Estimates for ideal, clean interfaces

estimated r2SCAN+rVV10 gives the Cs (110)/Y5Si3 (10-10) interface a work of separation of 0.69 J/m².
estimated r2SCAN+rVV10 predicts that the NiSb2 (101)/TiSe2 (0001) interface has a work of separation of 0.43 J/m².